## Hf on ZnS(110)
ML-r2SCAN meta-GGA results
interface energy: -0.8 J/m²

## film of V4As3 on Si (100), with interfacial B
ML-r2SCAN meta-GGA results
interface energy: 1.3 J/m²

## film of TiNi3 on BeTe (001)
ML-r2SCAN meta-GGA results
interface energy: 1.4 J/m²

## film of TiN on 3C-SiC (100)
ML-r2SCAN meta-GGA results
interface energy: 2.0 J/m²

## film of TiB on AlN (0001)
ML-r2SCAN meta-GGA results
interface energy: 2.2 J/m²

## Nb3Au2 on ZnS(110)
ML-r2SCAN meta-GGA results
interface energy: 0.7 J/m²

## film of NbAl3 on c-BN (110)
ML-r2SCAN meta-GGA results
interface energy: 3.6 J/m²

## film of Pd2Ge on GaP (110)
ML-r2SCAN meta-GGA results
interface energy: 1.0 J/m²

## TiN on ZnTe(110)
ML-r2SCAN meta-GGA results
interface energy: 1.7 J/m²

## VRh3 on AlAs(110)
ML-r2SCAN meta-GGA results
interface energy: 0.4 J/m²

## film of FeB4 on GaN (0001)
ML-r2SCAN meta-GGA results
interface energy: 1.9 J/m²

## FeB4 on AlP(001)
ML-r2SCAN meta-GGA results
interface energy: 1.8 J/m²

## film of Sc5Si3 on Si (111), with interfacial Hf
ML-r2SCAN meta-GGA results
interface energy: 0.4 J/m²

## film of TaIr on ZnSe (001)
ML-r2SCAN meta-GGA results
interface energy: 1.3 J/m²

## film of Ni on Ge (111)
ML-r2SCAN meta-GGA results
interface energy: 0.0 J/m²

## film of ZrRu on InGaP2 (110)
ML-r2SCAN meta-GGA results
interface energy: 0.3 J/m²